These calculated values have been blurred a little, so none is exact

- θ-Al2O3, Ga on Al's site next to Ga on Al's site: approximate HSE06 binding energy (positive if they attract) (Fermi level at mid-gap) 0.12 eV
- α-quartz SiO2, Mg on Si's site next to interstitial Li: approximate HSE06 (remark: the host may rearrange around Mg_Si(0)) binding energy of the +1 complex 0.8 eV
- bixbyite In2O3 [Ia-3], W at a site normally held by In and Ge occupying one In site on neighbouring sites: approximate HSE06 binding energy (positive if they attract) (between neutral defects) -0.76 eV
- monoclinic HfO2, Ba-on-Hf substitution as a nearest neighbour of Ba at a site normally held by Hf: approximate HSE06 binding energy associated with Ba_Hf(-2) + Ba_Hf(-2) → Ba_Hf–Ba_Hf(-4) 0.17 eV
- β-Si3N4, interstitial O next to interstitial O: approximate HSE06 (remark: O_i–O_i can rearrange into a lower defect) energy released by the reaction O_i(-1) + O_i(0) → O_i–O_i(-1) 2.03 eV
- silicon, C_Si-Ga_Si pair: approximate HSE06 binding energy (attraction positive) for C_Si(0) + Ga_Si(-1) → C_Si–Ga_Si(-1) 0.4 eV
- 4H-SiC [P63mc], nearest-neighbour configuration of O at a site normally held by C and O substituting for C: approximate HSE06 (remark: O_C–O_C(+4) may not be converged) charge-conserving binding energy for O_C(+2) + O_C(+2) → O_C–O_C(+4) -1.8 eV
- monoclinic ZrO2, Ge on Zr's site next to Sr on Zr's site: approximate HSE06 equilibrium binding energy at mid-gap 0.53 eV
- zircon (ZrSiO4), one F atom in place of a host O atom as a nearest neighbour of F on the O sublattice: approximate HSE06 binding energy (Fermi level at mid-gap) 0 eV
- c-BN, vacancy left by a missing N atom with the B monovacancy as its nearest neighbour: approximate HSE06 (remark: v_N can rearrange into a lower defect) complex binding energy for total charge +2 3.43 eV
- zinc-blende GaP [F-43m], first-neighbour pair formed by an empty P lattice site and Te substituting for P: approximate HSE06 (remark: Te_P–v_P can rearrange into a lower defect; v_P can rearrange into a lower defect) complex binding energy with E_F at the valence band's top -0.04 eV
- HfSiO4 [I41/amd], Si replacing a Hf atom next to a vacant Hf site: approximate HSE06 (remark: Si_Hf–v_Hf(-4) may not be converged; v_Hf(-4) may not be converged) binding energy of the complex formed via Si_Hf(0) + v_Hf(-4) → Si_Hf–v_Hf(-4) 3.1 eV
- zinc-blende ZnSe, V_Zn defect directly beside substitutional Cl on the Se site: approximate HSE06 binding energy (positive if they attract) (between neutral defects) 3.1 eV
- zinc-blende InP [F-43m], substitutional Be on the In site in the first coordination shell of a single Se atom replacing P: approximate HSE06 binding energy at E_F = mid-gap 0.34 eV
- wurtzite GaN [P63mc], Be_Ga-Cd_Ga pair: approximate HSE06 (remark: the host may rearrange around Be_Ga–Cd_Ga(+1)) pair binding energy (Be_Ga(0) + Cd_Ga(+1) → Be_Ga–Cd_Ga(+1)) 1.04 eV
- litharge-type SnO, Y_Sn substitutional defect directly beside Ga substituting for Sn: approximate HSE06 association energy for Ga_Sn(-1) + Y_Sn(+1) → Ga_Sn–Y_Sn(0) 0.21 eV
- wurtzite AlN, O_N-H_i pair: approximate HSE06 binding energy (positive if they attract) (O_N(+1) + H_i(-1) → O_N–H_i(0)) 0.62 eV
- zinc-blende GaAs [F-43m], vacancy on the Ga site paired with an extra, interstitial H atom: approximate HSE06 (remark: v_Ga–H_i can rearrange into a lower defect; v_Ga can rearrange into a lower defect) binding energy associated with v_Ga(-1) + H_i(+1) → v_Ga–H_i(0) 1.67 eV
- diamond-cubic Ge [Fd-3m], complex of P replacing a Ge atom and S on the Ge site: approximate HSE06 neutral complex dissociation energy 1.31 eV
- bulk 2H-WS2, C on S's site next to O on S's site: approximate HSE06 (remark: C_S–O_S(0) has its parts in two layers) energy gain upon C_S(0) + O_S(0) → C_S–O_S(0) 0.04 eV